Machine-learning estimates, not calculations

the hexagonal Zr₅Al₃C(101̄1)/tetragonal AlInAs₂(112) [zincblende (110)] interface was studied in estimated r2SCAN+rVV10 (remark: this method failed a lab check: work of separation), where its work of interfacial separation equals 2.05 J/m^2. the trigonal TiTe₂(0001)/monoclinic HfTe₃(001) interface was studied in estimated r2SCAN+rVV10, where its work of interfacial separation equals 0.28 J/m^2. Within estimated r2SCAN+rVV10, the cubic NdCd(110)/trigonal CaI₂(0001) interface (remark: this method failed a lab check: work of separation) is found to have a work of interfacial separation of 0.29 J/m^2. Within estimated r2SCAN+rVV10, the cubic ZrB₁₂(110)/monoclinic ScNbO₄(110) interface (remark: this method failed a lab check: work of separation) is found to have a work of interfacial separation of 1.96 J/m^2. F-43m ScAuSn(100) on Fm-3m Mg2Si(110) was studied in estimated r2SCAN+rVV10, where its work of interfacial separation equals 1.62 J/m^2. Within estimated r2SCAN+rVV10, the tetragonal Co₂B(101)/orthorhombic BaH₂(001) interface (remark: this method failed a lab check: work of separation) is found to have a work of interfacial separation of 1.51 J/m^2. the tetragonal NbAs(001)/hexagonal MoP(0001) interface was studied in estimated r2SCAN+rVV10, where its work of interfacial separation equals 5.02 J/m^2. C2/m Nb6C5(11-1) on Pbcn Mo2C(010) was studied in estimated r2SCAN+rVV10, where its work of interfacial separation equals 4.59 J/m^2. the rhombohedral Bi₄Se₃(0001)/rhombohedral Y₂C(0001) interface was studied in estimated r2SCAN+rVV10, where its work of interfacial separation equals 2.55 J/m^2. Within estimated r2SCAN+rVV10, the cubic NdZn(111)/orthorhombic Cu₃Al(100) interface is found to have a work of interfacial separation of 2.5 J/m^2. Within estimated r2SCAN+rVV10, the hexagonal TiSe(101̄0)/cubic Cu(100) interface is found to have a work of interfacial separation of 1.54 J/m^2. Within estimated r2SCAN+rVV10, the cubic Cu₂O(110)/cubic CdSe(100) interface is found to have a work of interfacial separation of 1.44 J/m^2. I4/mmm In(001) on Pnma NiSi(011) was studied in estimated r2SCAN+rVV10, where its work of interfacial separation equals 1.71 J/m^2. Pm-3m RuAl(110) on P-6m2 MoP(10-10) was studied in estimated r2SCAN+rVV10, where its work of interfacial separation equals 3.73 J/m^2. Within estimated r2SCAN+rVV10, the cubic PaN(111)/rhombohedral PtTe(0001) interface is found to have a work of interfacial separation of 2.22 J/m^2. Within estimated r2SCAN+rVV10, the cubic VIr₃(110)/rhombohedral RbHoO₂(101̄4) interface (remark: this method failed a lab check: work of separation) is found to have a work of interfacial separation of 1.62 J/m^2.